# Machine-learning estimates for known or invented materials (not calculations)

We ran ML-r2SCAN+rVV10 on C6H4HgN3O3Re [P212121, orthorhombic] (remark: without LO-TO splitting) and found that its highest zone-center phonon is 3292 cm-1.